Approximate values from a learned model for known or invented materials

## TlS [I4/mcm], (110) surface plane, from the bulk band edges
ML-r²SCAN+rVV10 results
ionization potential (IP): 4.48 eV

## GdLiSe$_{2}$ [R$\bar{3}$m], (0001) surface plane, from the bulk band edges
ML-HSE06 results
ionization potential (IP): 4.92 eV